{"formula": "aluminum hafnium niobium oxide glass (Hf/(Al+Hf+Nb) = 0.18, Nb/(Al+Hf+Nb) = 0.15)", "xc": "ML-r2SCAN with HSE06's shift", "remark": "a learned potential made the glass; this method failed a lab check", "estimated band gap energy by the Tauc method [eV]": 4.5}
{"formula": "Sr7Mg2Tl2Sb2Te7 (116)", "sg": "C2", "xc": "ML-r2SCAN+rVV10", "VBM depth below vacuum [eV]": 4.1}
{"formula": "PdTaBO6", "sg": "P-1", "xc": "ML-HSE06", "electronic contribution to the dielectric constant": 6.1}
{"formula": "Mg3VBiW3O16", "sg": "C2", "xc": "ML-rev-vdW-DF2", "formation energy per atom [eV per atom]": -2.4}
{"formula": "MgSc2S4(110)/HfS2(0001) stack", "xc": "ML-r2SCAN+rVV10", "remark": "this method failed a lab check", "work per unit area to separate the interface into two free surfaces [J/m²]": 0.2}
{"formula": "ZnBa2S3", "sg": "Cc", "case": "neutral S vacancy, S-rich", "xc": "ML-HSE06", "formation energy E_f [eV]": 3.6}
{"formula": "CsKCa2P2", "sg": "P4mm", "xc": "ML-r2SCAN+rVV10", "estimated electronic band gap [eV]": 2.0}
{"formula": "CaSiON glass (25.1 at.% Ca, 21.4 at.% Si, 24.6 at.% O and 28.9 at.% N)", "xc": "ML-r2SCAN", "remark": "a learned potential made the glass", "static relative permittivity": 12}
{"formula": "SrCa3Bi4Br4O8 (011)", "sg": "Pc", "xc": "ML-r2SCAN", "VBM depth below vacuum [eV]": 5.6}
{"formula": "Fr2NaIrF6", "sg": "Fm-3m", "xc": "ML-r2SCAN", "mh* [m_e]": 20}
{"formula": "PdS2", "sg": "R-3m", "xc": "ML-HSE06+D3", "static relative permittivity": 16}
{"formula": "CaZn2N2", "sg": "P-3m1", "case": "Ca and Zn on each other's sites, charge: 0", "xc": "ML-r2SCAN", "E_f (close antisite pair) [eV]": 2.8}
{"formula": "BiGaTeO6", "sg": "P312", "case": "point defect N_O", "xc": "ML-HSE06", "remark": "further charges may be stable", "charge-state transition level (-/0) referenced to the VBM [eV]": 1.1}
{"formula": "amorphous Bi8Se92", "xc": "ML-r2SCAN with HSE06's shift", "remark": "a learned potential made the glass; this method failed a lab check", "estimated band gap energy by the Tauc method [eV]": 1.3}
{"formula": "PtTe/monolayer GaSe contact", "xc": "ML-r2SCAN+rVV10", "energy per unit area to separate the interface into unrelaxed slabs [J/m²]": 0.3}
{"formula": "CuAg6", "sg": "I4/mmm", "xc": "ML-PBEsol with spin–orbit coupling", "electron-phonon resistivity at 300 K [μΩ-cm]": 2.4}